Output of a DFT surrogate for possibly hypothetical materials (not simulated directly).

We ran ML-DFT-HSE06 on BiNbO4 [C2/c] and found that its predicted minimum direct energy gap is 3.92 eV.
We ran ML-DFT-r2SCAN on Nb5Mo4Pt [P4/mmm] and found that its interband contribution to ε_2 at 1.25 eV is 50.3.